# A fitted model's guesses (not simulated directly)

Within ML-r²SCAN+rVV10, La3AlS6 in I41/acd is found to have a κL (avg., isotopically pure, 300 K, r2SCAN-BTE) of 2.34 W/(m K).

The (010) surface of MgHg2Te3 in Imm2 was studied in ML-RPBE, where its RPBE ΔE_ads(*O) equals 1.64 eV.

Within ML-r2SCAN, Mg4Cu2Ga5 in P2/m is found to have a bare plasma frequency ωpl of 6.80 eV.

Within ML-r²SCAN+rVV10 with HSE06 band edges, orthorhombic SrZrO3(010)/α-Li2O(111) is found to have a valence-band edge of SrZrO3 above that of Li2O of -0.25 eV.

Within ML-r²SCAN+rVV10, NbPuSCl2 in P-1 is found to have a shear modulus G of 21.1 GPa.

Within ML-r²SCAN with HSE06's shift, amorphous Si76Sr13Ta11 oxide (remark: a learned potential made the glass; this method failed a lab check) is found to have a predicted optical band gap Eg from the Tauc plot of 5.58 eV.

W3Ta on a-ZrO2 was studied in ML-r2SCAN (remark: a learned potential made the glass; this method failed a lab check), where its WF_eff equals 4.00 eV.

Within ML-r2SCAN, Ti4SiP3 in Pm-3m is found to have an orientation-averaged linear expansion coefficient α(300 K) of 9.1 ppm/°C.

Within ML-r2SCAN, NaNpO2(GeO3) in Pmn21 (remark: without LO-TO splitting) is found to have an ω_max(Γ) of 886 1/cm.

Within ML-r²SCAN+U+rVV10, K3Tl3CoCl8 in R-3m is found to have a mh of 2.80 m0.

Within ML-r2SCAN, Hf3Zn3O in Fd-3m is found to have a shear modulus G of 87 GPa.

SnV3As6(0001) surface in P6322 was studied in ML-r2SCAN, where its E_surf equals 0.34 J m-2.

Within ML-r2SCAN, an amorphous SiO2–HfO2 dielectric stack incorporating a layer of Sr–Sm–O with cation fractions of 50% Sr and 50% Sm (remark: a learned potential made the glass; this method failed a lab check; the HfO2 is largely crystalline) is found to have a change in threshold voltage of -0.880 V.

The (100) surface of ZrCr2Se3 in Pn-3 was studied in ML-RPBE, where its RPBE ΔE_ads(*O) equals -0.62 eV.

Within ML-r2SCAN, Mn3N2 in R-3c is found to have a formation energy from the elements of -0.45 eV/atom.

Within ML-r2SCAN, Ba6Al5 in Immm is found to have a bare plasma frequency ωpl of 1.86 eV.

Within ML-r²SCAN+rVV10, the Ga(010)–MoS2 monolayer interface is found to have an unrelaxed W_sep of 0.53 J m-2.

Within ML-PBEsol+U, FeTi(BO3)2 in P-31c is found to have a high-frequency dielectric constant of 4.78.

La11Ni4Ag9(1 1 0) surface in Cmmm was studied in ML-RPBE, where its adsorption energy of CO calculated with the RPBE functional equals -1.70 eV.

Within ML-r2SCAN, CaPd2In in P63/mmc is found to have a shear modulus G of 27.3 GPa.

amorphous Ti0.9Mg0.1O1.9 on 3C-SiC was studied in ML-r²SCAN with hybrid band edges (remark: a learned potential made the glass; this method failed a lab check), where its conduction-band offset ΔEc (barrier for electrons) equals 0.85 eV.

Within ML-r²SCAN+rVV10 and HSE06, Fr2PbCl6 in P-1 is found to have a static dielectric constant of 6.6.

PSe(1 1 1) surface in Fm-3m was studied in ML-PBEsol, where its E_surf equals 0.15 J m-2.

Within ML-r2SCAN, Pb2NbO4(1 0 2) surface in I4/mmm is found to have a work function φ of 3.43 eV.